Learned estimates of DFT results for real and hypothetical materials (not simulated directly)

When Ba4PdO6 [R-3c] is calculated with ML-r²SCAN, the vib. free energy (50 K) is 44.7 meV/atom. We ran ML-r²SCAN on Sc3Ge4Mo2RhO20 [R-3] and found that its centre of the most intense infrared absorption band is 577 cm⁻¹.